Estimates, from a fitted model

# ML-estimated heat of formation [eV/atom]; ML-estimated Debye temperature [K]
Mg1 O6 Si2 Sr1 is -3.3, 592
Fe5 Ho1 O12 Ta2 is -2.4, 424
F₆Mg₀.₉SiZn₀.₁ is -3.6, 493
H2 Zn1 is 0.04, 326
AgCl₀.₉₈F₀.₀₂ is -0.66, 155
Ce1 F6 Fe1 K1 is -3.5, 322
Cl2 H1 Li1 is -1.4, 277
O20 Pr6 Ru1 Te3 is -2.6, 396
La5 Mg3 is -0.14, 179
Cu1 H3 O5 V1 is -1.5, 399
ErSCl is -2.5, 215
As6 Bi2 Sn3 (R-3m) is -0.07, 196
K2H6N10O19 is -0.53, 254
Al2 In1 V1 is -0.15, 457
As1 N1 O1 is -0.47, 344
Al2Cd9P8 is -0.33, 263
Gd1 Ge2 Se8 V1 is -0.78, 200
Al3 Cl15 Lu2 is -2.1, 175
K2 Mo2 O8 Zn1 is -2.1, 271
C1 Ti4 is -0.44, 505
Br20 Cs9 La3 Rb2 is -2.2, 119
C3 V5 is -0.57, 722
Mg1 Na1 is 0.02, 248
Cl6 Cs2 K1 Lu1 is -2.5, 172